Formula; Space group; Functional; Formation energy [eV/atom]
Sc2TeSe; P-6m2; ML-r²SCAN+rVV10; -1.61
TiZn2Te3IrPd; Cmc21; ML-r2SCAN; -0.52